Surrogate-model predictions

{"formula": "LaSn3(111) covered by BaAg5(10-10)", "xc": "surrogate r2SCAN+rVV10", "work of separation W_sep [J/m²]": 1.31}
{"formula": "BaZrO3(100) covered by Ti3InN(111)", "xc": "surrogate r2SCAN+rVV10", "remark": "this method failed a lab check: work of separation", "work of separation W_sep [J/m²]": 1.91}
{"formula": "P21/m MoTe2(001) on R-3m RbYS2(0001)", "xc": "surrogate r2SCAN+rVV10", "remark": "this method failed a lab check: work of separation", "work of separation W_sep [J/m²]": 0.27}
{"formula": "BaZnO2(01-12) covered by PtCoO2(01-12)", "xc": "surrogate r2SCAN+rVV10", "remark": "this method failed a lab check: work of separation", "work of separation W_sep [J/m²]": 1.33}
{"formula": "LiZnN(100) covered by c-BN(100)", "xc": "surrogate r2SCAN+rVV10", "work of separation W_sep [J/m²]": 5.18}
{"formula": "Ba2ZnO3(001) covered by TaN(11-20) [P-62m]", "xc": "surrogate r2SCAN+rVV10", "remark": "this method failed a lab check: work of separation", "work of separation W_sep [J/m²]": 1.89}
{"formula": "I4/mmm Pt2Si(101) on Pnma Mg2SiO4(100)", "xc": "surrogate r2SCAN+rVV10", "remark": "this method failed a lab check: work of separation", "work of separation W_sep [J/m²]": 0.92}
{"formula": "In(101) on LiTaO3(10−10) (lithium niobate structure)", "xc": "surrogate r2SCAN+rVV10", "remark": "this method failed a lab check: a work of adhesion's change between two substrates", "work of separation W_sep [J/m²]": 0.44}
{"formula": "Bi2O2Te(103) covered by TiTc(111)", "xc": "surrogate r2SCAN+rVV10", "remark": "this method failed a lab check: work of separation", "work of separation W_sep [J/m²]": 3.07}
{"formula": "P63/mmc Ti3SiC2(0001) on I-4 ZnAl2Se4(100)", "xc": "surrogate r2SCAN+rVV10", "remark": "this method failed a lab check: work of separation", "work of separation W_sep [J/m²]": 2.25}
{"formula": "Bi2O3(10-1) covered by K(110)", "xc": "surrogate r2SCAN+rVV10", "remark": "this method failed a lab check: work of separation", "work of separation W_sep [J/m²]": 0.86}
{"formula": "SrMg2Bi2(10-11) covered by RuB2(100)", "xc": "surrogate r2SCAN+rVV10", "remark": "this method failed a lab check: work of separation", "work of separation W_sep [J/m²]": 1.34}
{"formula": "In(101) bonded to N-terminated Ta2N(11−21) (ε-Fe2N structure)", "xc": "surrogate r2SCAN+rVV10", "remark": "this method has passed no lab check, and failed one on pairs that react", "work of separation W_sep [J/m²]": 1.14}
{"formula": "SmSI(0001) covered by LaZn(111)", "xc": "surrogate r2SCAN+rVV10", "remark": "this method failed a lab check: work of separation", "work of separation W_sep [J/m²]": 0.95}
{"formula": "CrGeTe3(0001) covered by BaSiF6(11-20)", "xc": "surrogate r2SCAN+rVV10", "work of separation W_sep [J/m²]": 0.24}
{"formula": "Ru2B3(10-12) covered by WN(10-10)", "xc": "surrogate r2SCAN+rVV10", "work of separation W_sep [J/m²]": 2.52}
{"formula": "BiO2(100) covered by Rh(100)", "xc": "surrogate r2SCAN+rVV10", "remark": "this method failed a lab check: work of separation", "work of separation W_sep [J/m²]": 2.11}
{"formula": "AgI(110) covered by NbTe4(100)", "xc": "surrogate r2SCAN+rVV10", "remark": "this method failed a lab check: work of separation", "work of separation W_sep [J/m²]": 0.39}
{"formula": "Pm-3m PdCu3(100) on Fm-3m LaBi(100)", "xc": "surrogate r2SCAN+rVV10", "work of separation W_sep [J/m²]": 1.97}
{"formula": "I4/mcm Co2B(110) on C2/m Nb6C5(110)", "xc": "surrogate r2SCAN+rVV10", "work of separation W_sep [J/m²]": 4.36}
{"formula": "cubic PbTiO3(100) covered by CuFeO2(01-12)", "xc": "surrogate r2SCAN+rVV10", "work of separation W_sep [J/m²]": 0.97}
{"formula": "AlGaN2(110) [wurtzite (10-10)] covered by Cu2O(111)", "xc": "surrogate r2SCAN+rVV10", "work of separation W_sep [J/m²]": 2.41}
{"formula": "Cd(10-11) covered by CoB(110)", "xc": "surrogate r2SCAN+rVV10", "work of separation W_sep [J/m²]": 2.62}
{"formula": "RbHoSe2(10-14) covered by HgCdTe2(100) [zincblende (110)]", "xc": "surrogate r2SCAN+rVV10", "work of separation W_sep [J/m²]": 0.38}